{"formula": "YCo₄Ru₈ intermetallic", "sg": "I4/mmm", "xc": "ML-r2SCAN meta-GGA", "root mean square (RMS) electron velocity on the Fermi surface [×10⁵ m/s]": 2.5}
{"formula": "SnNbRu₂ intermetallic", "sg": "P4/mmm", "xc": "ML-r2SCAN meta-GGA", "reflectance at a wavelength of 450 nm [%]": 56}
{"formula": "WRhPdAu intermetallic", "sg": "I4̄m2", "xc": "ML-r2SCAN meta-GGA", "bare intraband plasma frequency ħω_p [eV]": 4.6}
{"formula": "Rb3Y3(AlO3)4", "sg": "P63mc", "xc": "ML-r2SCAN meta-GGA", "vibrational Helmholtz free energy at 50 K [meV per atom]": 67}
{"formula": "Bi₄Nb₂O₁₁ (bismuth niobium oxide)", "sg": "P1̄", "case": "neutral vacant niobium site (VNb), in the niobium-rich limit", "xc": "ML-r2SCAN meta-GGA", "formation energy before relaxation [eV]": 20}
{"formula": "La₂Fe₄O₉ (lanthanum iron oxide)", "sg": "Pbam", "xc": "ML-r²SCAN + spin-orbit coupling", "conduction-electron spin splitting [meV]": 0}
{"formula": "CaGe₃Te₄", "sg": "I4/mmm", "xc": "ML-r²SCAN+rVV10", "shear sound velocity [km s⁻¹]": 2.4}
{"formula": "In₂CuO₄ (indium copper oxide)", "sg": "I4/mmm", "xc": "ML-r2SCAN meta-GGA", "width of the magnon spectrum [meV]": 235}